Machine-learning estimates, not calculations

Substitutional Se on the Te site adjacent to interstitial Li in cadmium telluride was studied in ML-DFT-HSE06, where its binding energy (positive if they attract) (between neutral defects) equals 0.04 eV. Within ML-predicted DFT-HSE06, substitutional Cd on the Zr site adjacent to substitutional La on the Hf site in HZO (No. 7) (ordered alloy structure) is found to have a binding energy (positive if they attract) (Cd_Zr(+1) + La_Hf(+1) → Cd_Zr–La_Hf(+2)) of 0.65 eV. Substitutional F on the O site adjacent to substitutional Na on the Sn site in cassiterite (tin dioxide) was studied in ML-predicted DFT-HSE06, where its binding energy (positive if they attract) (F_O(+1) + Na_Sn(0) → F_O–Na_Sn(+1)) equals 1.15 eV. Within surrogate DFT-r2SCAN, Pd migration by the vacancy mechanism in TiSi2 (Fddd) (C54, on Si's site, paired with a vacancy of Si) is found to have a migration barrier of 1.2 eV. Within ML-estimated DFT-HSE06, substitutional Cu on the Hf site adjacent to substitutional W on the Hf site in monoclinic hafnium oxide is found to have a binding energy (positive if they attract) (Fermi level at the conduction band's bottom) of -0.68 eV. Within surrogate DFT-HSE06, substitutional In on the Si site adjacent to interstitial K in beta-silicon nitride is found to have a binding energy (positive if they attract) (Fermi level at the conduction band's bottom) of 0.23 eV. Within ML-predicted DFT-HSE06, substitutional C on the O site adjacent to interstitial C in rutile (titanium dioxide) is found to have a binding energy (positive if they attract) (C_O(+1) + C_i(+1) → C_O–C_i(+2)) of 2.46 eV. Hf hopping between interstitial positions in bulk 2H-tungsten disulfide (4+ charge state) was studied in ML-DFT-r2SCAN, where its migration barrier equals 1.49 eV. Within surrogate DFT-HSE06, substitutional C on the O site adjacent to substitutional Mo on the Sc site in cubic scandium oxide is found to have a binding energy (positive if they attract) (Fermi level at mid-gap) of 1.48 eV. Mg on Ge's site next to N on Ge's site in diamond-cubic Ge (Fd-3m) was studied in estimated DFT-HSE06, where its binding energy (positive if they attract) (Mg_Ge(-2) + N_Ge(+1) → Mg_Ge–N_Ge(-1)) equals 1.89 eV. Substitutional C on the Ga site adjacent to interstitial Li in gallium nitride was studied in ML-DFT-HSE06 (remark: shallow levels aren't counted), where its transition level above valence band (+2/+1) equals 2.86 eV. A substitutional Si dopant adjacent to a native C interstitial in cubic diamond (carbon) was studied in ML-predicted DFT-HSE06 (remark: shallow levels aren't counted), where its transition level above valence band (+1/0) equals 1.18 eV.